crystal  space group  system  theory  remark  result
Sc3InI  Cmcm, No. 63  -  ML-r2SCAN  -  plasma frequency 2.19 eV
Nd2ThS5  Pnma, No. 62  -  ML-HSE06  -  high-frequency relative permittivity 6.86
CuGaSi2As4  I-4, No. 82  -  ML-r2SCAN+rVV10  -  estimated Eg 0.86 eV
(20-25)-oriented Cs6OBr4 surface  R-3c, No. 167  -  ML-r2SCAN+rVV10  -  surface formation energy 0.23 J m-2
Ca4ZrGaMo2O12  C2/c, No. 15  -  ML-r2SCAN+U  -  bulk modulus B 175 GPa
Ba2LaMg9  R-3m, No. 166  -  ML-r2SCAN  -  plasma frequency 2.98 eV
MnRh4Zn3  R-3m, No. 166  -  ML-r2SCAN  -  plasma frequency 4.37 eV
YScAl2In2Co2O12  R-3, No. 148  -  ML-r2SCAN  -  shear modulus 105 GPa
Ba3Zn6Si4TeO20  C2/m, No. 12  -  ML-r2SCAN  -  high-frequency relative permittivity 3.25
Sr3Zn7Si2  Pmn21  -  ML-r2SCAN  -  ΔEf -0.32 eV atom⁻¹
BaLi2SiSe2S2  Fmm2, No. 42  -  ML-r2SCAN+rVV10  -  electron band mass 0.48 m₀
CaNd2PtO5  P4/mbm, No. 127  -  ML-r2SCAN  -  high-frequency relative permittivity 5.24
Hf3ZrN  Pm-3m, No. 221  -  ML-revTPSS  -  estimated Eg 0.00 eV
CuIn32Si7N24  Cmm2, No. 35  -  ML-r2SCAN+rVV10  -  estimated Eg 0.00 eV
TaIr3/AlGaN2(10-10) Schottky junction  -  -  ML-r2SCAN  -  interfacial energy σ 2.48 J m-2
RhAs2 (rhodium diarsenide)  P-1, No. 2  -  ML-r2SCAN  -  electrical resistivity at 300 K 50 μΩ-cm
C14H4N2O8Pb2  C2/c, No. 15  -  ML-r2SCAN+rVV10  -  electron band mass 3.6 m₀
V3Ge/cadmium sulfide (000-1) Schottky junction  -  -  ML-r2SCAN  -  interfacial energy σ 0.18 J m-2
amorphous P0.5N0.07H0.43 (1.725 g/cc)  -  -  ML-r2SCAN+rVV10  a learned potential made the glass  formation energy per atom -0.01 eV atom⁻¹
LiZn2Bi  Fm-3m, No. 225  -  ML-r2SCAN+rVV10  -  shear modulus 10.0 GPa
amorphous Ge0.22Si0.06Sb0.13Se0.59  -  -  an ML model of a learned potential  -  density 4.44 g/cm³
BaSrCaWO6  P-1  -  ML-r2SCAN  -  estimated Eg 3.43 eV
junction between silver tantalate and barium stannate, coherently strained to (001)-oriented LaScO3  -  -  an ML model of a dielectric-dependent hybrid with spin–orbit coupling  this method failed a lab check  valence-band edge of the first layer above that of the second layer 1.02 eV
In2Sr3Y7  P2/m, No. 10  -  ML-r2SCAN  -  plasma frequency 1.44 eV
amorphous Si0.52Ge0.25Na0.23O1.655  -  -  ML-r2SCAN with HSE06's shift  a learned potential made the glass; this method failed a lab check  estimated Tauc gap energy ET 5.26 eV
junction between β-Al0.25In0.25Ga1.5O3 and β-Al0.5In0.5GaO3, coherently strained to (−201)-oriented β-AlIn0.25Ga0.75O3  -  -  an ML model of a dielectric-dependent hybrid with spin–orbit coupling  this method failed a lab check  conduction-band edge of the second layer above that of the first layer -0.01 eV
bilayer FeGa2S4  -  -  ML-r2SCAN+rVV10  this method failed a lab check  interlayer separation energy 0.263 J m-2
Sr2Zn2Ga  C2/c, No. 15  -  ML-r2SCAN  -  plasma frequency 2.78 eV
AlTaCl8  Cmcm, No. 63  -  ML-DD-r2SCANH with spin-orbit coupling  -  estimated Eg 5.62 eV
Li7Y4N3O4  Pmc21  (010) surface  ML-r2SCAN  -  vacuum work function 2.49 eV
junction between In0.8125Ga0.1875As0.375P0.625 and In0.4375Al0.25Ga0.3125As0.4375Sb0.5625, coherently strained to (001)-oriented InP  -  -  ML-HSE06 with spin–orbit coupling  this method failed a lab check  valence-band edge of the first layer above that of the second layer -0.74 eV
crystalline palladium/a-Al2O3 stack  -  -  ML-r2SCAN  a learned potential made the glass  W_sep (unrelaxed) 0.98 J m-2